Properties predicted by machine learning (not simulated directly).

At the ML-r2SCAN+U+rVV10 level, BaGeO3(001) (Pmma) shows an ionization energy of 5.68 eV. At the ML-r2SCAN+rVV10 level, C30H26CuN4O4(001) (P-1) shows an ionization energy of 4.97 eV. According to ML-r2SCAN+U+rVV10, Li2P4O11(001) (P-1) has an ionization energy of 8.29 eV. At the ML-r2SCAN+rVV10 level, Ba2GaSbS5(110) (Pnma) shows an ionization energy of 4.60 eV. At the ML-r2SCAN meta-GGA level, Ba4LaPPdS5(310) (I4/m) shows an ionization energy of 3.64 eV. At the ML-r2SCAN+rVV10 level, Zn2InPS2(10-10) (P3m1) shows an ionization energy of 5.65 eV. According to ML-r2SCAN meta-GGA, CaAg2Se2(10-11) (P-3m1) has an ionization energy of 4.84 eV. At the ML-r2SCAN+rVV10 level, Ca2LaTaO6(100) (C2/m) shows an ionization energy of 4.97 eV. According to ML-r2SCAN meta-GGA, Sn2LaAgF8(213) (I4/mmm) has an ionization energy of 5.98 eV. At the ML-r2SCAN+rVV10 level, Cs2TeSe3(010) (P21/c) shows an ionization energy of 4.46 eV. At the ML-r2SCAN meta-GGA level, the (201) surface of Li4Ra2MgSi2N6 (C2/m) shows an ionization energy of 2.09 eV. At the ML-r2SCAN meta-GGA level, the (010) surface of CaBiAlGeO6 (P21/c) shows an ionization energy of 6.41 eV. According to ML-r2SCAN+rVV10, ZnTe(11-20) (P63mc) has an ionization energy of 5.44 eV. According to ML-DFT (PBEsol), ZnLaBiS(11-20) (R3m) has an ionization energy of 3.90 eV. According to ML-r2SCAN+D4, the (101) surface of Ba2V2ZnGa2S10 (Pnma) has an ionization energy of 4.76 eV. At the ML-r2SCAN meta-GGA level, CaBeB4O8(101) (P21) shows an ionization energy of 6.71 eV.